the InAs1−xPx (x = 0.875)–AlAs1−xSbx (x = 0.25) heterointerface (substrate: InP(001)) was studied in ML-HSE06 + spin-orbit coupling (remark: this method failed a lab check), where its electron barrier from the first layer into the second equals 0.49 eV.
A neutral Va_S center in rhombohedral La2GeS4 (R-3m, #166) (S-rich) was studied in ML-r²SCAN+rVV10, where its formation energy equals 3.28 eV.
Within an ML model of a learned potential, amorphous As22Sb78 is found to have a density of 5.74 g/cm³.
tetragonal AuCuAl2S4 (I-4, #82) was studied in ML-r²SCAN+rVV10, where its bulk modulus equals 87 GPa.